Surrogate-model predictions

We ran ML-predicted r²SCAN+rVV10 on CuSe2 (101) [Pnnm]/TiW (100) [Fd-3m] [bcc (100)] and found that its ideal work of separation (W_sep) is 4.62 J/m2.

We ran ML-predicted r²SCAN+rVV10 on HfN (100) [Fm-3m]/AuZn (110) [Pm-3m] and found that its ideal work of separation (W_sep) is 2.17 J/m2.

We ran ML-predicted r²SCAN+rVV10 on Al (100) [Fm-3m]/MgIn2S4 (100) [Fd-3m] (remark: this method failed a lab check: work of separation) and found that its ideal work of separation (W_sep) is 1.05 J/m2.

We ran ML-predicted r²SCAN+rVV10 on Fm-3m Au(111) on P4/mmm TiAl(001) and found that its ideal work of separation (W_sep) is 4.03 J/m2.

When MgCu2 (110) [Fd-3m]/Mo3Si (110) [Pm-3n] is calculated with ML-predicted r²SCAN+rVV10, the ideal work of separation (W_sep) is 4.78 J/m2.

When Hf (10-10) [P63/mmc]/Hf2Ge (101) [I4/mcm] is calculated with ML-predicted r²SCAN+rVV10, the ideal work of separation (W_sep) is 3.53 J/m2.

We ran ML-predicted r²SCAN+rVV10 on Im-3m Fe(110) on Pnma PrScO3(100) (remark: this method failed a lab check: work of separation) and found that its ideal work of separation (W_sep) is 1.91 J/m2.

When P-43m Cu3TaSe4(110) on P21/c La2Si2O7(011) is calculated with ML-predicted r²SCAN+rVV10, the ideal work of separation (W_sep) is 0.89 J/m2.

When Ba(110) on Re-ended ReB2(0001) (rhenium diboride structure) is calculated with ML-predicted r²SCAN+rVV10 (remark: this method has passed no lab check, and failed one on pairs that react), the separation work is 2.11 J/m2.

We ran ML-predicted r²SCAN+rVV10 on HfTe2 (0001) [P-3m1]/MnIr (112) [P4/mmm] and found that its ideal work of separation (W_sep) is 1.31 J/m2.

We ran ML-predicted r²SCAN+rVV10 on VIr3 (110) [Pm-3m]/Cu2GeSe3 (010) [Cc] (remark: this method failed a lab check: work of separation) and found that its ideal work of separation (W_sep) is 3.15 J/m2.

When PaN (100) [Fm-3m]/TiSi2 (010) [Fddd] is calculated with ML-predicted r²SCAN+rVV10, the ideal work of separation (W_sep) is 1.93 J/m2.

When Er (10-11) [P63/mmc]/SrSn (010) [Cmcm] is calculated with ML-predicted r²SCAN+rVV10, the ideal work of separation (W_sep) is 1.22 J/m2.

We ran ML-predicted r²SCAN+rVV10 on Au (110) [Fm-3m]/AlAs (111)B [F-43m] (remark: this method failed a lab check: work of separation) and found that its ideal work of separation (W_sep) is 2.07 J/m2.

We ran ML-predicted r²SCAN+rVV10 on As2Te3 (100) [C2/m]/RuGa2 (010) [Fddd] and found that its ideal work of separation (W_sep) is 1.05 J/m2.

We ran ML-predicted r²SCAN+rVV10 on Cu3NbS4 (110) [P-43m]/TlBr (110) [Pm-3m] and found that its ideal work of separation (W_sep) is 0.63 J/m2.